CeNdS₂ in R-3m by ML-r2SCAN+rVV10 (remark: 4f levels left out) -> estimated Eg 0.00 eV
Sr₂Pb₅Cu₂S₈ in Cccm by ML-r2SCAN meta-GGA -> estimated Eg 0.96 eV
NaAgLa₂O₂Te₂ in R3 by ML-r2SCAN+rVV10 -> estimated Eg 2.32 eV
Ba₈YIn₃F₂₈ in Amm2 by ML-r2SCAN meta-GGA -> estimated Eg 5.74 eV
B₈Al₇MoO₂₄ in P-1 by ML-r2SCAN meta-GGA -> estimated Eg 2.82 eV
Pd₃Pt₂Au₃ in Immm by ML-r2SCAN meta-GGA -> estimated Eg 0.00 eV
RbSnBr₂F in P2₁/m by ML-r2SCAN+rVV10 -> estimated Eg 3.19 eV
Ho₈Ga₉B₃Ir₄ in P1 by ML-r2SCAN meta-GGA (remark: 4f levels left out) -> estimated Eg 0.00 eV